{"compound": "Al5In5Ga6N16", "space_group": "No. 81", "system": "(1 1 0) slab, from the bulk band edges", "method": "ML-HSE06 hybrid DFT", "E_vac − E_VBM [eV]": 6.06}
{"compound": "amorphous Zr55Ta31Ti14 oxide", "method": "ML-r2SCAN+rVV10", "remark": "a learned potential made the glass", "formation energy relative to the pure elements [eV atom⁻¹]": -3.41}
{"compound": "Zr6TaIr5", "space_group": "Cmmm", "method": "ML-r2SCAN meta-GGA", "G-modulus [GPa]": 61}
{"compound": "Bi2InO4Cl", "space_group": "P4/mmm", "method": "ML-r2SCAN meta-GGA", "lattice contribution to the thermal conductivity at 300 K (directional average, single isotope per element, r2SCAN + BTE) [W/m·K]": 6.1}